In place of calculations or measurements, all entries below give a machine-learned model's estimate of what the named method would yield. Some random noise has been added.

Evaluating the work of separation after relaxation for the Co(0001)-on-Al-terminated V2AlC(0001) (211 MAX structure) interface carrying magnesium at an areal density of 8.0 nm^-2 (remark: not checked against measurements) with ML-r²SCAN gives 1.6 J m-2.
Method: ML-r²SCAN; property: segregation energy (dopant energy at the best interface site minus that inside the semiconductor); structure: interstitial manganese at the buried interface of IrSn-covered Ge(100) (remark: an idealized interface); value: -2.5 eV.
The ML-r²SCAN data give the relaxed work of separation (cost per unit area of detaching the film, with the impurity on the more favourable face) for the Rh(001)/AlF3(10-10) (rhombohedral trifluoride structure) junction incorporating 1.4e15 carbon atoms per square centimetre (remark: not checked against measurements) as 0.02 J m-2.
Question: For an interstitial tungsten atom bound to a dopant-vacancy complex of composition As4V in diamond-cubic Ge (Fd-3m), what is the trap binding energy (last interstitial only, all species neutral, positive if trapped) in ML-HSE06? Answer: about 2.0 eV.
The table lists the ML-HSE06 E_bind (energy cost of separating the pair) for neutral pair from neutral constituents for a nearest-neighbor Zr_{i}–Na_{Ge} pair in quartz-type germanium oxide as 8.47 eV.
As for a substitutional tellurium atom located at the SiGe(100)/Cr boundary (remark: an idealized interface), the best-site segregation energy (interface minus semiconductor interior) with ML-r²SCAN comes out at -1.8 eV.
For the vanadium interstitial next to the zinc interstitial in rock-salt MgO, we find the ML-HSE06 binding energy (positive if they attract) (between neutral defects) to be 3.2 eV.
The ML-HSE06 functional places the binding energy (positive if they attract) (between neutral defects) for hydrogen incorporated on the oxygen sublattice next to a silver interstitial (H_O–Ag_i) in cubic yttria (Ia-3) at about 2.7 eV.
We report the ML-r2SCAN+rVV10 relaxed interfacial work of separation for an overlayer of Mo(110) on BaO-terminated BaTiO3(001) (cubic perovskite structure) with oxygen at 12.6 atoms per nm² at the buried interface (remark: this method failed a lab check: a work of adhesion's change between two substrates) as 1.05 J m-2.
